Output of a DFT surrogate for materials that may not exist:

Q: What does ML-r2SCAN give for the (100) surface of Tm2OS2 (P21/c) (remark: 4f levels left out)?
A: The estimated electronic band gap of the surface is 2.5 eV.

Task: estimate the ML-r2SCAN+rVV10 result for a (100) slab of Rb3BiSe3 (P213, #198).
Answer: estimated electronic band gap of the surface 2.3 eV

Q: What does ML-r2SCAN+U give for a (110) slab of FeTiTaO6 (P42nm, #102)?
A: The estimated electronic band gap of the surface is 1.8 eV.

Task: estimate the ML-r2SCAN result for the (10-1) surface of Ba2LaSbO6 (P21/c).
Answer: estimated electronic band gap of the surface 3.2 eV